ML estimates (not simulated directly)

When monoclinic Ca1 O3 S1 (space group P2$_1$/c, No. 14) is calculated with ML-hybrid DFT (HSE06), the estimated band gap is 6.4 eV. When triclinic Cs$_2$B$_4$O$_5$(OH)$_4$·H$_2$O (space group P-1, No. 2) is calculated with ML-DFT (r2SCAN), the hole mass is 17 m_e. When orthorhombic Ca2 F22 I3 Sb7 (space group Pmm2, No. 25) is calculated with ML-DFT (r2SCAN), the electronic permittivity is 3.3. When orthorhombic magnesium titanium oxide Mg$_3$TiO$_5$ (space group Cmcm, No. 63) is calculated with ML-DFT (r2SCAN), the bulk modulus is 161 GPa. When interstitial Sb in Ca2SbH (space group Cmcm) is calculated with ML-r2SCAN with HSE06 band edges (remark: further charges may be stable), the transition level above valence band (+1/0) is 0.4 eV. When a hydrogen vacancy in tetragonal B1 Be2 Cs2 H9 (space group P4$_2$/nmc, No. 137) is calculated with ML-hybrid DFT (HSE06) (remark: further charges may be stable), the transition level above valence band (0/-1) is 5.2 eV. We ran ML-DFT (r2SCAN) on silicon(001) contacted by Rh$_2$Sn, with segregated H and found that its interface energy is -0.6 J/m². We ran ML-r2SCAN+rVV10 on monoclinic O8 P2 W1 (space group C2/m, No. 12) and found that its mean electron mass is 1.4 electron masses.